Predictions of a model fitted to DFT for real and hypothetical materials:

[ML-r2SCAN] Li2CuW2O8 in P-1: lead of parallel spins over the best other order = -5 meV per magnetic atom